{"formula": "AuInS2", "sg": "Ibam", "case": "S on In's site, in the growth that favours it most", "xc": "ML-r²SCAN+rVV10 with HSE06 band edges", "remark": "further charges may be stable", "formation energy with Fermi level in mid gap [eV]": 1.9}